Formula & Symmetry & Theory & Result \\
\hline
tetragonal Na$_{10}$NiCr$_{9}$O$_{40}$ & I$\bar{4}$m2 & ML-r2SCAN+U & largest atomic moment 1.30 μB \\
monoclinic Sr$_{8}$Ta$_{3}$NbCr$_{4}$O$_{24}$ & C2/m & ML-r2SCAN+U shifted to the HSE06 gap & refractive index at long wavelengths 2.11 \\
junction between InGaAs (In content 50%) and InGaAs (In content 43.75%), coherently strained to (001)-oriented GaAs & - & ML-HSE06 + spin-orbit coupling & estimated first layer's gap 0.77 eV \\
LiGaPo2 & I4/mcm & ML-HSE06 & estimated band gap with spin-orbit coupling 0.00 eV \\